These calculated values have been blurred a little, so none is exact

* monoclinic HfO2, complex of substitutional Ba on the Hf sublattice and substitutional F on the O sublattice: approximate HSE06 pair binding energy (Ba_Hf(-2) + F_O(-1) → Ba_Hf–F_O(-3)) 0.53 eV